README: all listed values are machine-learned estimates of what the stated method would give and should not be cited as calculations or measurements. Some random noise has been added.

The neutral-pair binding energy (positive when the pair is more stable than its separate neutral parts) that ML-HSE06 assigns to the nearest-neighbour pair of Be occupying one Zn site and a single S interstitial in zinc-blende ZnS is about 0.69 eV.
Property: relaxed separation energy per unit area; system: the Cu(111)/AlF3(01-12) (rhombohedral trifluoride structure) stack with 5.6 atoms of F per square nanometre between the layers (remark: not checked against measurements); ML-r2SCAN value: about 1.2 J/m².
ML-HSE06 puts the neutral-interstitial binding energy for the Na interstitial trapped by a dopant-vacancy complex of composition AsV in Si (Fd-3m) at about 2.52 eV.
Turning to substitutional Te on the Se site and C occupying one W site on neighbouring sites in monolayer WSe2 (remark: all defects neutral), the ML-HSE06 defect-defect binding energy amounts to 0.6 eV.
Our ML-r2SCAN estimate of the segregation energy (final minus initial energy as the dopant leaves the semiconductor interior for the best interface site) for an extra Ag atom between lattice sites at the VSi2/Ge(001) interface (remark: an idealized interface) is -2.3 eV.
The ML-HSE06 functional places the binding energy (energy released when two neutral defects form a neutral pair) for substitutional Mn on the Si site directly beside Ge at a site normally held by Si in ZrSiO4 (I41/amd) at about 0.6 eV.
Estimated segregation energy for interstitial Zn at the buried interface of Sr5Ge3 (relaxed from COD 8101451)-covered Si(110) (remark: an idealized interface) (ML-r2SCAN): -2.02 eV.
For a system consisting of the amorphous La2O3/Si(001) interface with substitutional S on the Si site (remark: an idealized interface; a learned potential made the glass), the ML-r2SCAN solute segregation energy (energy with the dopant at its preferred interface site less that with it in the semiconductor) is -0.6 eV.
